Rough figures, taken from calculations and perturbed at random.

Modelling Hfᵢ migration in cubic InP (F-43m, zinc-blende, q = +4) with approximate HSE06, one finds that the 3D migration barrier is 2.2 eV.
For Pdᵢ migration in trigonal GeO₂ (P3₁21, α-quartz, q = +2), the E_mig along [0 0 1] expected from approximate r2SCAN is 0.88 eV.
The E_mig along [0 0 1] for Asᵢ migration in hexagonal Si₃N₄ (P6₃/m, β-phase, q = -1), according to approximate HSE06, is 0.1 eV.
At the approximate r2SCAN level, the E_mig along [1 0 -1] for Vac_Ti-mediated Ga_Ti diffusion in orthorhombic TiSi₂ (Fddd, C54) is about 3.8 eV.
Entry for Snᵢ migration in rhombohedral LaAlO₃ (R-3c, rhombohedral, q = 0) (remark: r2SCAN's barrier changed by -0.60 eV from the smaller supercell to the larger, so it may not be converged in the cell's size): approximate HSE06 3D migration barrier = about 1.70 eV.
Using approximate r2SCAN, we find that the 3D migration barrier for Vac_Zn-mediated Li_Zn diffusion in cubic ZnSe (F-43m, zinc-blende, q = -3) (remark: The guest and the vacancy have formal charges of one sign, so they may repel, and be kept together only by the definition) is 1.23 eV.
The table lists the approximate HSE06 3D migration barrier for Sbᵢ migration in cubic ZnTe (F-43m, zinc-blende, q = -1) (remark: The final single points moved r2SCAN's barrier by +0.14 eV, so it depends on the k-points, or on which electronic state a run finds) as 0.2 eV.
Checked the approximate HSE06 3D migration barrier for H migration by the interstitial mechanism in Al2O3 (R-3c, corundum, charge -1) and got about 1.43 eV.
